Estimated by a model fitted to DFT

3C-SiC [No. 216], vacancy–tantalum defect pair (Va_Si–Ta_C) by ML-HSE06 → pair binding energy ((Ta_C–Va_Si)•• from Ta_C•• + Va_Si×, isolated defects minus complex) 3.93 eV
monoclinic HfO2 [P21/c], Nb on Hf's site next to Zr on Hf's site by estimated HSE06 → pair binding energy ((Nb_Hf–Zr_Hf)× from Nb_Hf× + Zr_Hf×, isolated defects minus complex) 0 eV
Si, oxygen–chromium defect pair (O_i–Cr_i) by surrogate HSE06 → pair binding energy ((Cr_i–O_i)× from Cr_i× + O_i×, isolated defects minus complex) 0.55 eV
beta-Ga2O3 [No. 12], vacancy–molybdenum defect pair (Va_Ga–Mo_Ga) by estimated HSE06 → pair binding energy ((Mo_Ga–Va_Ga)× from Mo_Ga•• + Va_Ga′′, isolated defects minus complex) 2.97 eV